ML estimates for possibly hypothetical materials

Crystal, Space group, Case, Theory, E_mig [eV]
CaTi₂MnH₄O₂, #63, "V_Ca migration, ion charge: 2, path: the easiest", ML-r²SCAN+U on a learned potential's paths, 1.69
TiNb₉Te₁₂Se₂, #176, "V_Te migration, path: the easiest", ML-r²SCAN on a learned potential's paths, 1.87
Ba₅CdO₆, #12, "V_Ba migration, ion charge: 2, path: the easiest", ML-r²SCAN on a learned potential's paths, 1.13
ZnAl2O4, Fd-3m, "O migration by the vacancy mechanism, charge: -2, path: the easiest", ML-r²SCAN on a learned potential's paths, 1.43
magnesium cyanamide, #122, "V_Mg migration, ion charge: 2, path: the easiest", ML-HSE06 on a learned potential's paths, 0.74
SbAl2, Fm-3m, "Al migration by the interstitial mechanism, path: the easiest", ML-r²SCAN on a learned potential's paths, 0.49
inverse perovskite Ba₃SiO, -, "Baᵢ migration, ion charge: 2, path: the easiest", ML-r²SCAN+rVV10 on a learned potential's paths, 0.07
SnAs₂Se₄, #166, "V_Sn migration, ion charge: 2, path: the easiest", ML-HSE06 on a learned potential's paths, 1.19
LiIn₂GeSb, #24, "Liᵢ migration, path: the easiest", ML-r²SCAN+rVV10 on a learned potential's paths, 0.45
Zn₄OS₃, #215, "Sᵢ migration, path: the easiest", ML-r²SCAN on a learned potential's paths, 0.66
GeNb₂O₇, #5, "V_Nb migration, ion charge: 2, path: the easiest", ML-HSE06 on a learned potential's paths, 2.33
Bi₂Si₂O₇, #2, "V_Bi migration, ion charge: 3, path: the easiest", ML-r²SCAN on a learned potential's paths, 2.22